All results below come from a machine-learned surrogate that estimates what the named method would give; none is a calculation or measurement. Some random noise has been added.

Density functional theory with ML-predicted r2SCAN puts the separation energy per unit area (after relaxation, impurity kept on the side that minimizes the energy) for Tl(0001) bonded to W2C(101) with S at a dose of 1.3e15 cm^-2 in between (remark: not checked against measurements) at 0.69 J m-2.
The short answer is that the ML-predicted r2SCAN segregation energy (energy change on moving the dopant from inside the semiconductor to its most stable interface site) for C on a host lattice site at an interface site in the V3Pd/SiGe(110) stack (remark: an idealized interface) is -1.11 eV.
For an extra B atom between lattice sites located at the Si(100)/V3Ge boundary (remark: an idealized interface), the ML-predicted r2SCAN interfacial segregation energy is -3.6 eV.
In the ML-predicted HSE06 description of a Ru–Pd defect pair (Ru_i–Pd_i) in rhombohedral AlLaO3 (R-3c, No. 167), the Eb for neutral defects (positive means attraction) is 0.70 eV.
The interface segregation energy (lowest-energy interface site minus semiconductor bulk site) obtained with ML-predicted r2SCAN for one In atom in place of a host Si atom located at the SiGe(100)/Cr (bcc) boundary (remark: an idealized interface) is -1.21 eV.
In ML-predicted HSE06, the stepwise interstitial binding energy associated with the dopant-decorated vacancy SeV in Si with Nb at an interstitial site attached (remark: all defects neutral) is 2.7 eV.
Estimated binding energy (neutral pair from neutral constituents, positive if bound) for the Ti-Ti pair (Tiᵢ–Tiᵢ) in C-type scandium oxide (ML-predicted HSE06): about 0.7 eV.
For the segregation energy of substitutional In located at the Si(111)/W5Si3 (W5Si3 type) boundary (remark: an idealized interface), ML-predicted r2SCAN yields about -0.91 eV.
For the 1NN complex of In occupying one Te site with the Sc adatom in 1L MoTe2, ML-predicted HSE06 gives the pair binding energy (energy of the isolated neutral defects minus that of the neutral pair) as 1.4 eV.
With exchange and correlation described by ML-predicted r2SCAN, the relaxed film-substrate work of separation for RuO2(110) covered first with H at 7.1 atoms per nm² and then with Pt(001) (remark: not checked against measurements) is about 1.01 J m-2.
Estimated work of separation (relaxed, with the impurity staying on whichever surface gives the lower energy) for corundum-type Al2O3(0001) coated with Sb(0001), with Al at an areal density of 5.8 nm^-2 at the boundary (remark: this method failed a lab check: a work of adhesion's change between two substrates) (ML-predicted r2SCAN+rVV10): 0.84 J m-2.
In ML-predicted r2SCAN, the bulk-to-interface transfer energy (dopant energy at the best interface site minus that in the semiconductor) associated with a substitutional S atom at the interface that SiGe(100) forms with ScSi (remark: an idealized interface) is -3.7 eV.
The predicted E_b for neutral pair from neutral constituents (> 0 is attractive) for Al on Mo's site next to interstitial H in 2H-MoS2 (P63/mmc), using ML-predicted HSE06, is 1.7 eV.
For the complex formed by W at an interstitial site and W at an interstitial site in cubic CaF2, the pair binding energy (neutral defects, positive if bound) at the ML-predicted HSE06 level of theory is 0.7 eV.
Evaluating the separation energy per unit area (after relaxation, impurity kept on the side that minimizes the energy) for Ni(111)/SrMoO4(001) with F at an areal density of 9.5 nm^-2 between film and substrate (remark: this method failed a lab check: a work of adhesion's change between two substrates) with ML-predicted r2SCAN+rVV10 gives about 0.6 J m-2.
For a B–Pd defect pair (B_Sr–Pd_i) in antiferrodistortive strontium titanate, the binding energy (positive if they attract) (between neutral defects) expected from ML-predicted HSE06 is about 2.6 eV.
According to ML-predicted HSE06, the binding energy E_b for neutral defects (> 0 is attractive) for the Y-S pair (Y_{Ge}–S_{Si}) in zinc-blende SiGe (chemically ordered alloy) equals 2.7 eV.
